Surrogate-model predictions

* TaAs₂ (20-1) (C2/m) deposited on YGe (111) (Cmcm): ML-r2SCAN+rVV10 separation work 2.17 J/m^2
* P4/nmm HfSiS(001) on R-3m PdCoO2(01-15): ML-r2SCAN+rVV10 separation work 1.71 J/m^2
* Sn(100) on YSi(010) (CrB structure): ML-r2SCAN+rVV10 (remark: this method has passed no lab check, and failed one on pairs that react) ideal work of separation (W_sep) 1.75 J/m^2
* Nb (110) (Im-3m) deposited on TbHg (100) (Pm-3m): ML-r2SCAN+rVV10 separation work 3.03 J/m^2
* Cu₂CdSnS₄ (001) (I-42m) deposited on CaSnO₃ (010) (Pnma): ML-r2SCAN+rVV10 separation work 0.85 J/m^2
* Fd-3m TiW(110) [bcc (110)] on I4/mcm Hf2Si(001): ML-r2SCAN+rVV10 separation work 4.07 J/m^2
* Pm-3n Nb3Ge(111) on R-3m GaGeTe(0001): ML-r2SCAN+rVV10 (remark: this method failed a lab check: work of separation) separation work 1.82 J/m^2
* TiTc (110) (Pm-3m) deposited on CuAl₂ (211) (I4/mcm): ML-r2SCAN+rVV10 separation work 3.95 J/m^2
* InGaP₂ (100) (P-4m2) [zincblende (110)] deposited on KMnF₃ (111) (Pm-3m): ML-r2SCAN+rVV10 separation work 0.84 J/m^2
* TaSb₂ (001) (C2/m) deposited on Pd (111) (Fm-3m): ML-r2SCAN+rVV10 separation work 4.13 J/m^2
* Sb (0001) (R-3m) deposited on Ir₃Si₄ (100) (Pnma): ML-r2SCAN+rVV10 separation work 1.06 J/m^2
* Pd(111) on WB(112) (α-MoB structure): ML-r2SCAN+rVV10 (remark: this method has passed no lab check, and failed one on pairs that react) ideal work of separation (W_sep) 4.15 J/m^2
* Cr (111) (Im-3m) deposited on Cu₃Al (021) (Pmmn): ML-r2SCAN+rVV10 separation work 3.16 J/m^2
* Ta (100) (Im-3m) deposited on TbAsO₄ (110) (I4₁/amd): ML-r2SCAN+rVV10 (remark: this method failed a lab check: work of separation) separation work 2.35 J/m^2
* Cu (001)–scheelite-structured CaMoO₄ (001) interface: ML-r2SCAN+rVV10 (remark: this method failed a lab check: a work of adhesion's change between two substrates) ideal work of separation (W_sep) 0.7 J/m^2
* Ni (110) (Fm-3m) deposited on K₂PdCl₄ (001) (P4/mmm): ML-r2SCAN+rVV10 (remark: this method failed a lab check: work of separation) separation work 1.35 J/m^2